{"formula": "(10-11)-oriented Ca2Th2N3 surface", "sg": "R-3m", "xc": "ML-DFT-r2SCAN", "specific surface energy [J/m²]": 0.94}